Q: What does ML-r2SCAN+U+rVV10 give for CrLiK₂H₆ (Cm, no. 8)?
A: The mh* is 33 m_e.

Task: estimate the ML-r2SCAN+rVV10 result for BaMgSnTe3 (P21/m).
Answer: mh* 0.8 m_e

Q: What does ML-DFT-r2SCAN give for ReLaSrO₆ (P4₃32, no. 212)?
A: The mh* is 8 m_e.

Task: estimate the ML-DFT-r2SCAN result for CaPd2F6 (C2/c).
Answer: mh* 5 m_e

Task: estimate the ML-r2SCAN+rVV10 result for Ag₂Rb₄AsP (Amm2, no. 38).
Answer: mh* 3.0 m_e

Task: estimate the ML-r2SCAN+U+rVV10 result for K2InCrBr6 (P21/c).
Answer: mh* 0.8 m_e

Q: What does ML-r2SCAN+rVV10 give for PaRb₂I₂Cl₄ (I4/mmm, no. 139)?
A: The mh* is 33 m_e.

Task: estimate the ML-r2SCAN+rVV10 result for N₁₆H₁₈S₂ (P-1, no. 2).
Answer: mh* 9 m_e

Q: What does ML-r2SCAN+U give for CuNi2SbO6 (R3)?
A: The mh* is 5 m_e.

Task: estimate the ML-DFT-r2SCAN result for YNaSi₂Se₆ (P2₁/m, no. 11).
Answer: mh* 1.3 m_e

Q: What does ML-r2SCAN+rVV10 give for Hf₃Tm₃Li₃Te₄Se₈ (P4₁22, no. 91)?
A: The mh* is 0.6 m_e.

Q: What does ML-r2SCAN+rVV10 give for C₃H₆BiBr₂YS₂ (C2/c, no. 15)?
A: The mh* is 2.6 m_e.

Task: estimate the ML-DFT-HSE06 result for IrBi₃O₇ (P-1, no. 2).
Answer: mh* 1.4 m_e

Task: estimate the ML-r2SCAN+U result for BaMg₂Fe₃Nb₆O₂₄ (P1, no. 1).
Answer: mh* 10 m_e

Task: estimate the ML-r2SCAN+rVV10 result for Ca₁₆Li₈I₅Cl₃₅ (C2/c, no. 15).
Answer: mh* 6 m_e

Q: What does ML-DFT-r2SCAN give for GaKPH (P3m1, no. 156)?
A: The mh* is 0.7 m_e.

Q: What does ML-DFT-r2SCAN give for Sr2AlSbO5 (Pca21)?
A: The mh* is 4 m_e.

Q: What does ML-DFT-r2SCAN give for HfGa₂O₅ (Cmcm, no. 63)?
A: The mh* is 1.9 m_e.

Q: What does ML-r2SCAN+rVV10 give for HgMnAgI₄ (P222, no. 16)?
A: The mh* is 1.4 m_e.

Task: estimate the ML-r2SCAN+U result for MnBe₂BaF₈ (C2/m, no. 12).
Answer: mh* 25 m_e

Task: estimate the ML-r2SCAN+rVV10 result for Cs2SrCaI6 (Fm-3m).
Answer: mh* 1.4 m_e

Task: estimate the ML-r2SCAN+rVV10 result for C₁₉H₁₃BCl₂N₂O₂ (Cc, no. 9).
Answer: mh* 8 m_e

Task: estimate the ML-DFT-r2SCAN result for HfPdF₆ (R-3, no. 148).
Answer: mh* 18 m_e

Task: estimate the ML-DFT-r2SCAN result for Ca₆Sb₄As₂Se₂₁ (Imma, no. 74).
Answer: mh* 1.3 m_e